# Approximate values from a learned model (not first-principles results)

ML-r2SCAN + SOC gives SrLi2Se2 (space group P-3m1) a r²SCAN bandgap including SOC of 3.24 eV.

ML-r2SCAN + SOC gives calcium chloride iodide (space group I4122) a r²SCAN bandgap including SOC of 4.46 eV.

ML-r2SCAN + SOC gives RbY3Hf2O9 (space group P21/m) a r²SCAN bandgap including SOC of 4.50 eV.

ML-r2SCAN + SOC gives Si3Sn2Ge2Se11 (space group P21/c) a r²SCAN bandgap including SOC of 1.55 eV.

ML-r2SCAN + SOC gives C13H13NO2 (space group P21) a r²SCAN bandgap including SOC of 3.44 eV.

ML-r2SCAN + SOC predicts that Sb2O(SO4)(TeO3) (space group P-1) has a r²SCAN bandgap including SOC of 3.86 eV.

ML-r2SCAN + SOC gives YAg2InS4 (space group Imma) a r²SCAN bandgap including SOC of 0.36 eV.

ML-r2SCAN + SOC predicts that Ge7As2H24C21O4 (space group P1) has a r²SCAN bandgap including SOC of 3.23 eV.

ML-r2SCAN + SOC gives TiAs4O12 (space group Pbcn) a r²SCAN bandgap including SOC of 2.86 eV.

ML-r2SCAN + SOC gives Zn2(SeO4)(TeO3) (space group P21) a r²SCAN bandgap including SOC of 4.07 eV.

ML-r2SCAN + SOC predicts that ordered Mg0.75Hg0.25Br2 (space group R-3m) has a r²SCAN bandgap including SOC of 2.24 eV.

ML-r2SCAN + SOC gives In3AgC4Se4O12F12 (space group P-1) a r²SCAN bandgap including SOC of 3.27 eV.

ML-r2SCAN + SOC gives Pa2O2Se2Te (space group R-3m) a r²SCAN bandgap including SOC of 0.12 eV.

ML-r2SCAN + SOC predicts that Y6Ge3Te14 (space group P3) has a r²SCAN bandgap including SOC of 0.64 eV.

ML-r2SCAN + SOC gives K6ScMn3Tl3Se9 (space group P-1) a r²SCAN bandgap including SOC of 1.66 eV.

ML-r2SCAN + SOC gives Rb2CdSn (space group Cmcm) a r²SCAN bandgap including SOC of 0.41 eV.

ML-r2SCAN + SOC gives AgScGeSe3 (space group R-3) a r²SCAN bandgap including SOC of 1.06 eV.

ML-r2SCAN + SOC predicts that ScIn3Rh4O12 (space group I4122) has a r²SCAN bandgap including SOC of 1.18 eV.

ML-r2SCAN + SOC gives BaUHfS6 (space group P-31c) a r²SCAN bandgap including SOC of 1.00 eV.

ML-r2SCAN + SOC predicts that C8H24La2O20As4 (space group P-1) has a r²SCAN bandgap including SOC of 4.71 eV.

ML-r2SCAN + SOC predicts that CsIF6 (space group R-3) has a r²SCAN bandgap including SOC of 4.05 eV.

ML-r2SCAN + SOC gives ZnGeSiO5 (space group P1) a r²SCAN bandgap including SOC of 3.73 eV.

ML-r2SCAN + SOC predicts that ordered K0.25Li0.75BO2 (space group R-3) has a r²SCAN bandgap including SOC of 6.03 eV.

ML-r2SCAN + SOC predicts that SrHfV2O8 (space group P-3m1) has a r²SCAN bandgap including SOC of 3.45 eV.